Estimated by a model fitted to DFT

compound, symmetry, system, theory, result
corundum (aluminum oxide), -, vacancy on the oxygen sublattice next to an oxygen antisite on the aluminum site, estimated HSE, association energy for E_F at midgap (energy released on pairing) 2.98 eV
β-Ga2O3, C2/m, Ti on Ga's site next to interstitial Li, estimated HSE, association energy for neutral defects (energy released on pairing) 0.03 eV
monoclinic HfO2, P21/c, Al on Hf's site next to interstitial N, ML-estimated HSE, association energy for neutral defects (energy released on pairing) 3.05 eV
MgO (magnesia), Fm-3m, selenium atom occupying an oxygen lattice site next to a carbon atom occupying an oxygen lattice site, ML-estimated HSE, association energy for (C_O–Se_O)[+6] from C_O[+6] + Se_O[0] (energy released on pairing) 1.22 eV